# Values estimated by a neural network for possibly hypothetical materials (not first-principles results)

Calculations on Y-site Zr in yttrium pyrogermanate (Y₂Ge₂O₇) in Fd3̄m with ML-r2SCAN with HSE06 band edges (remark: further charges may be stable) yield a transition level ε(+/0) measured from the VBM of 4.56 eV.
Calculations on interstitial Cd in Mg2CdAs2 in F222 with ML-DFT-HSE06 (remark: further charges may be stable) yield a transition level ε(+/0) measured from the VBM of 1.25 eV.
Calculations on Cd on Rb's site in RbHoCdSe3 in Cmcm with ML-DFT-HSE06 (remark: further charges may be stable; 4f levels left out) yield a transition level ε(+/0) measured from the VBM of 1.38 eV.
With ML-DFT-HSE06, we obtain for N on Ga's site in GaAlN2 in I-42d (remark: further charges may be stable) a transition level ε(+/0) measured from the VBM of 2.17 eV.
Calculations on As on the Li site in Li₅MgZnAs₃ in P6₃mc with ML-DFT-HSE06 (remark: further charges may be stable) yield a transition level ε(+/0) measured from the VBM of 0.61 eV.
With ML-DFT-HSE06, we obtain for Sb on the In site in ordered In₀.₂₅Al₀.₇₅Sb in P4̄3m (remark: further charges may be stable) a transition level ε(+/0) measured from the VBM of 0.92 eV.
Calculations on the Ba self-interstitial in barium molybdate (BaMoO₄) in P2/c with ML-DFT-HSE06 (remark: further charges may be stable) yield a transition level ε(+/0) measured from the VBM of 4.04 eV.
Calculations on the O vacancy in barium iodate (Ba(IO₃)₂) in C2/c with ML-r2SCAN with HSE06 band edges (remark: further charges may be stable) yield a transition level ε(+/0) measured from the VBM of 1.94 eV.
With ML-DFT-HSE06, we obtain for O-site F in ordered Mg₀.₇₅Zn₀.₂₅O in Pmmm (remark: further charges may be stable) a transition level ε(+/0) measured from the VBM of 4.84 eV.
With ML-r2SCAN with HSE06 band edges, we obtain for S-site F in Y₂OS₂ in P2₁/c (remark: further charges may be stable) a transition level ε(+/0) measured from the VBM of 3.49 eV.
With ML-r2SCAN with HSE06 band edges, we obtain for the Nb vacancy in indium niobate (InNbO₄) in P1̄ (remark: further charges may be stable) a transition level ε(+/0) measured from the VBM of 1.42 eV.
Calculations on V on Ta's site in AlTaO4 in C2/m with ML-DD-RSH-CAM (remark: further charges may be stable) yield a transition level ε(+/0) measured from the VBM of 1.43 eV.